Neural-network predictions for known or invented materials (not calculations)

Formula, Symmetry, System, Method, Remark, Result
Hf2N2Se, P-3m1, -, ML-HSE06, -, high-frequency dielectric constant ε∞ 8.0
indium germanate, C2/m, "In–Ge exchange defect, charge: 0", ML-r2SCAN, -, swap energy ΔE_swap for two nearby atoms 2.8 eV
Sc9B3O2, P-3m1, -, "ML-r²SCAN, quasi-harmonic to first order", -, average linear CTE at 300 K (r2SCAN) 10 ×10⁻⁶ K⁻¹
Bi2BaO4, C2/m, nickel substitutional on bismuth (Ni_Bi), ML-r²SCAN+rVV10 with HSE06 band edges, further charges may be stable, (0/+) thermodynamic transition level above the valence band edge 0.9 eV